These calculated values have been blurred a little, so none is exact.

The value we adopt for the approximate r²SCAN (Ansatz, mesh ang: 32) segregation energy per defect of the P-decorated Σ9(221) GB of Co (interstitial position 1) is about -0.48 eV.
Applied to a Σ13(510) CSL boundary in Cu containing a substitutional S impurity on the crowded site and a vacancy on the spacious site, approximate r²SCAN (Ansatz, relaxing) gives the segregation energy per defect as -0.22 eV.
Approximate LDA (VASP, on a learned potential's structure, grain ang: 16, mesh ang: 48, relaxed ang: 10) puts the segregation energy per defect for a Σ11(113) GB in Ir with interstitial Si (site 1) and substitutional H (compressed site) at about -0.8 eV.
In the case of a Σ5(310) grain boundary in Cu, second form, with C in hole 2, the segregation energy per defect from approximate r2SCAN is -1.0 eV.
With approximate r²SCAN (Ansatz, relaxing), the segregation energy per defect for the B-doped W Σ19(116) grain boundary (dopants in interstitial positions 1 and 2) is -3.39 eV.
For the O-doped Ru (10-11) GB (interstitial site 2), approximate r²SCAN (Ansatz, on a learned potential's structure, coarse mesh) gives the segregation energy per defect as about -1.30 eV.
Using approximate r²SCAN (Ansatz, relaxing), we find that the segregation energy per defect for the C-doped Ru (10-15) GB (interstitial site 2) is -0.80 eV.
At the approximate r²SCAN (VASP, on a learned potential's structure, cutoff ev: 450, mesh ang: 32, semicore: True) level, the segregation energy per defect for a Σ = 3 (112) boundary in tungsten with P_W at the site of large free volume is about -0.9 eV.
[approximate r2SCAN] The segregation energy per defect for the second variant of the Σ19(116) boundary in molybdenum with the atom at the large-volume site removed from a 2-fold cell is about -0.5 eV.
